Machine-learning estimates, not calculations

| crystal | space group | system | method | remark | result |
|---|---|---|---|---|---|
| GaSb | - | defect pair of an As-on-Sb substitution and a F-on-Sb substitution | ML-estimated HSE06 | shallow levels aren't counted | transition level above valence band (+2/0) 0.24 eV |
| h-BN | - | defect pair of a Si-on-B substitution and F in an interstitial position | estimated HSE06 | - | binding energy (positive if they attract) (Si_B(+1) + F_i(-1) → Si_B–F_i(0)) 2.04 eV |
| tetragonal O$_3$SrTi | I4/mcm | defect pair of a N-on-O substitution and a P-on-Ti substitution | ML-HSE06 | shallow levels aren't counted | transition level above valence band (+5/+4) 1.4 eV |
| sinoite (N$_2$OSi$_2$) | - | defect pair of an Al-on-Si substitution and a Sr-on-Si substitution | ML-predicted HSE06 | shallow levels aren't counted | transition level above valence band (-1/-2) 2.63 eV |